Surrogate-model predictions for known or invented materials (not simulated directly)

Compound  Functional  Remark  Work of separation (WoS) [J m⁻²]
Hf-terminated SrHfO3(010) covered by V(110)  ML-r²SCAN+rVV10  this method failed a lab check  2.04
CaF2(111) covered by Ir(111)  ML-r²SCAN+rVV10  this method failed a lab check  0.51